# Learned estimates of DFT results for real and hypothetical materials

Task: estimate the ML-r2SCAN result for AlPd$_6$Pt$_2$Rh$_2$ (C2/m).
Answer: bulk modulus K 206 GPa

Task: estimate the ML-r2SCAN result for Cu3Tl2S2 (R-3m).
Answer: plasma frequency ω$_p$ 2.8 eV

Task: estimate the ML-r2SCAN result for BaMn2O4 (I41/a).
Answer: static k value 15

Task: estimate the ML-r²SCAN+U result for the (20-3) surface of Rb3CoF6 (C2/m).
Answer: surface energy γ 0.3 J/m^2

Task: estimate the ML-r2SCAN result for Mn$_6$Tl$_4$Te$_9$Se$_3$ (P4$_2$/mnm).
Answer: bulk modulus K 23 GPa

Task: estimate the ML-HSE06 result for mercury-site nickel in HgZn$_3$Te$_4$ (Pmn2$_1$) (remark: further charges may be stable).
Answer: ε(-/0) − E$_v$ 0.9 eV

Task: estimate the ML-r²SCAN+U result for a neutral vacant oxygen site in Au$_3$Cr$_7$O$_{12}$ (P-31m) (O-rich conditions).
Answer: ΔE$_f$ 4.5 eV

Task: estimate the ML-r2SCAN result for the Pt$_3$Bi/a-HfO$_2$ interface (remark: a learned potential made the glass).
Answer: work of separation W$_{sep}$ without relaxation 0.6 J/m^2

Task: estimate the ML-HSE06+SOC result for a GaAs$_{1-x}$Sb$_x$ (x = 0.5)/GaAs heterostructure, strained to GaAs (001) (remark: this method failed a lab check).
Answer: valence-band offset (GaAs$_{0.5}$Sb$_{0.5}$ minus GaAs) 0.7 eV

Q: What does ML-r2SCAN give for Ag2HgSiS4 (Pna21)?
A: The static k value is 12.

Q: What does ML-r²SCAN with HSE06 band edges give for oxygen-site fluorine in KS$_2$O$_3$ (Cc) (remark: further charges may be stable)?
A: The ε(0/+) − E$_v$ is 2.1 eV.

Q: What does ML-r²SCAN+rVV10 with HSE06 band edges give for Cu(111) on a MgCO$_3$(10−14) (calcite type) substrate?
A: The n-type barrier height is 2.8 eV.

Task: estimate the ML-r²SCAN with HSE06 band edges result for strontium-site europium in Sr$_2$OTe (Pbcn) (under the most favorable growth conditions for the defect) (remark: further charges may be stable).
Answer: defect formation enthalpy with the Fermi energy at midgap 0.1 eV

Task: estimate the ML-r²SCAN+rVV10 with HSE06 band edges result for Fm-3m InTe(110) on a F-43m GaAs(110) substrate (remark: this method failed a lab check).
Answer: n-type barrier height 0.8 eV

Q: What does ML-r²SCAN+rVV10 with HSE06 band edges give for the Cu(110)/ML SnS$_2$ contact (remark: this method failed a lab check)?
A: The n-type barrier height is 0.6 eV.

Q: What does ML-r2SCAN give for CaSeRhSi$_2$ (I-4m2)?
A: The plasma frequency ω$_p$ is 3.9 eV.

Q: What does ML-r2SCAN give for SrCaBr$_4$O$_{12}$ (Cm)?
A: The effective mass of a hole (m*$_h$) is 8 m0.

Task: estimate the ML-r²SCAN+rVV10 with HSE06 band edges result for Fd-3m ZnAl2S4(110) on P42/mnm SnO2(100).
Answer: valence-band offset (ZnAl$_2$S$_4$ minus SnO$_2$) 2.1 eV

Task: estimate the ML-HSE06 result for SrMnAg$_4$P$_2$F$_{14}$ (Immm).
Answer: predicted VBM–CBM gap 2.1 eV

Q: What does ML-r²SCAN with HSE06 band edges give for 3C-SiC(100) contacted by Au$_3$Zn (remark: this method failed a lab check)?
A: The n-type barrier height is 0.4 eV.

Task: estimate the ML-HSE06 result for the (10-11) surface plane of B$_6$Bi (R-3m) (from the bulk band edges).
Answer: ionization potential (IP) 6.1 eV

Q: What does ML-r2SCAN give for CuIrS$_2$ (P2$_1$/m)?
A: The static k value is 12.

Q: What does ML-r²SCAN+rVV10 give for amorphous Ge6Se66S28 (remark: a learned potential made the glass)?
A: The tensile modulus is 11 GPa.

Task: estimate the ML-r2SCAN result for the (10-17) surface of TlBa4ScTa2O12 (R-3).
Answer: ionization potential (IP) 4.9 eV